Estimates, from a fitted model

For each compound: ML-estimated elastic constant C44 [GPa]; ML-estimated formation energy [eV/atom]; ML-estimated volume per atom [Å³ per atom]
Cr1.4Ti0.6: 78 -0.02 13.70
Pr2Zn16.5Sn0.5: 52 -0.27 16.85
Tl3SbSe3: 8.5 -0.35 29.5
Sc2Mn3Ge3O12: 70 -2.54 11.53
Ta0.3W0.7 (Im-3m, No. 229): 125 -0.10 16.44
Ag0.94Au0.06: 46.5 0.00 17.05
C0.9975N0.0025: 547 -0.04 5.73
Ge0.88Rb0.12: 29.6 -0.06 23.4
Cd0.2Mg0.8F2: 47.4 -3.56 11.33
Y0.142Cu2.8892Si0.9088Ni0.06: 69 -0.19 12.65
Sr0.0588Ca0.0612Mn2.43In1.98Fe0.47Ge3O12: 63 -2.00 11.88
NiS0.42O0.58: 62 -0.87 11.22
Cu0.75Ir0.25: 89 0.04 12.47
Y2Lu2FeC6: 64 -0.48 13.57
As7Mo3: 98 -0.27 17.06
CePt3: 47.5 -0.94 17.79
Cr0.29Ru0.71: 159 0.04 13.34
ErTiV: 28.8 0.00 20.2
KI0.78F0.22: 5.1 -1.90 37.6
Na2Ta3SnF21: 12.9 -3.23 14.80
CdClF (P4/nmm, No. 129): 16.4 -1.90 17.79
K4CdI6: 4.80 -1.45 40.9
Mg0.23Nb0.77PbO3: 61 -2.29 13.56
Nd2Mo2S7: 43.4 -1.50 20.1